Surrogate-model predictions for materials that may not exist (not first-principles results):

formula, symmetry, method, remark, result
RuSb3Sn, "R3m, No. 160", ML-r²SCAN, -, predicted band gap 0.0 eV
Fm-3m Ni(100) on F-43m AlP(110), -, ML-r²SCAN+rVV10 with HSE06 band edges, this method failed a lab check, electron barrier 0.7 eV
intermetallic PdAuPb(130) slab, "Cmcm, No. 63", ML-RPBE, -, adsorption energy of H by RPBE 0.1 eV
film of Ta2AlC(0001) [P63/mmc] on PrScO3(100) [Pnma], -, ML-r²SCAN+rVV10 with HSE06 band edges, this method failed a lab check; 4f levels left out, electron barrier 1.6 eV